Rough figures, taken from calculations and perturbed at random

At the approximate HSE06 level, Sr on Hf's site next to Ta on Hf's site in Hf0.5Zr0.5O2 in hafnia's polar orthorhombic form, with Hf and Zr in alternate (001) planes (remark: the host may rearrange around Sr_Hf–Ta_Hf(+1)) shows a binding energy of the +1 complex of 0.23 eV.